Within an ML model of the study of adsorption in HSE06 (starting from r2SCAN's structures), the (012) surface of Ti8O21 (space group P-1) is found to have an adsorption energy of OH by HSE06 of 1.37 eV.